Approximate values: calculated results with some random noise added.

As for the vacancy-H pair (V_Zn–H_i) in ZnTe (zinc telluride) (remark: v_Zn–H_i(-3) is lower with its parts further apart), the metastable transition level below conduction band (-2/-3) with approximate HSE06 hybrid DFT comes out at about 1.9 eV.
What does approximate HSE06 hybrid DFT give for the metastable transition level below conduction band (+1/0) of the Sr-Ta pair (Sr_Zr–Ta_Zr) in m-zirconia (remark: the host may rearrange around Sr_Zr–Ta_Zr(+1))? 3.67 eV.
Note on the Ge-vacancy pair (Ge_Zr–V_Zr) in baddeleyite (zirconia) (remark: Ge_Zr–v_Zr(-4) may not be converged): metastable transition level below conduction band (-4/-5) with approximate HSE06 hybrid DFT is about 0.95 eV.
The approximate HSE06 hybrid DFT data give the metastable transition level below conduction band (+1/0) for Al on Ge's site next to Y on Ge's site in alpha-quartz GeO2 (P3121) (remark: Al_Ge–Y_Ge can rearrange into a lower defect) as about 5.9 eV.
Property: metastable transition level below conduction band (-1/-2); system: the Si-H pair (Si_As–H_i) in c-boron arsenide; approximate HSE06 hybrid DFT value: 0.21 eV.
Applied to the C-Mg pair (C_O–Mg_Zr) in monoclinic zirconia (P2_1/c), approximate HSE06 hybrid DFT gives the metastable transition level below conduction band (-1/-2) as about 1.68 eV.
Approximate HSE06 hybrid DFT puts the metastable transition level below conduction band (-1/-2) for Al on Hf's site next to Al on Hf's site in monoclinic HfO2 (P21/c) at 4.18 eV.
Approximate HSE06 hybrid DFT predicts the metastable transition level below conduction band (-1/-2) for the vacancy-H pair (V_Hf–H_i) in HfO2 (hafnium oxide) (Pca2_1) to be about 3.85 eV.
